| formula | symmetry | case | functional | remark | result |
|---|---|---|---|---|---|
| BiScTe3 | P2/m | - | ML-rev-vdW-DF2 | - | ΔH_f -0.70 eV atom⁻¹ |
| RbLiZrS3 | P21/m | at 300 K | ML-r2SCAN+rVV10 | - | lattice thermal conductivity κ_pure of isotopically pure material 2.00 W/m·K |
| Na2GeS3(010) surface | Cc | - | ML-DFT (r2SCAN) | - | surface formation energy 0.33 J m⁻² |
| InGa2AlO6 | C2/c | interstitial H | an ML model of the study of a defect (r2SCAN, against HSE06's band edges) | further charges may be stable | ΔH_f of the defect at E_F = E_VBM + E_g/2 in its most favorable growth limit 0.07 eV |
| amorphous Ti69Pb31 oxide | - | - | ML-r2SCAN with HSE06's shift | a learned potential made the glass; this method failed a lab check | predicted E_g (Tauc) 3.63 eV |
| Rb3N2F9(20-21) surface | P321 | - | ML-r2SCAN+rVV10 | - | surface formation energy 0.22 J m⁻² |
| Ag3CaO2 | Pmm2 | - | ML-DFT (r2SCAN) | - | predicted energy gap 0.00 eV |
| Ba2In2O4(O2) | Amm2 | (001) surface | an ML model of the study of adsorption in HSE06 (starting from r2SCAN+rVV10's structures) | - | hybrid-DFT (HSE06) adsorption energy for *O 2.64 eV |
| zirconium germanate (ZrGeO4) | I41/amd | (001) facet, from the bulk band edges | ML-hybrid DFT (HSE06) | - | ionization potential 8.92 eV |
| Ra2Bi2O2Te3 | C2/m | - | ML-r2SCAN+rVV10 | without LO-TO splitting | highest optical phonon frequency at Γ 531 cm^-1 |
| Al3Sc(111)/LaAlO3(10−14) stack | - | - | ML-r2SCAN+rVV10 | this method failed a lab check | interfacial cleavage energy 1.27 J m⁻² |
| interface between Hf3Be and a-Al2O3 | - | - | ML-DFT (r2SCAN) | a learned potential made the glass | unrelaxed work of adhesion 3.79 J m⁻² |
| Nd3Y3In2Se12 | I-4 | - | ML-hybrid DFT (HSE06) | 4f levels left out | predicted energy gap 2.05 eV |
| C12H20N4O12P4 | P-1 | - | ML-r2SCAN+rVV10 | - | effective mass of a hole (m*_h) 9.1 mₑ |
| amorphous Sb26Se55Si19 | - | - | ML-r2SCAN+D3 | a learned potential made the glass | predicted electronic gap not counting tail states 1.69 eV |
| TaV | Pm-3m | (110) surface | ML-RPBE | - | O adsorption energy (RPBE) -2.51 eV |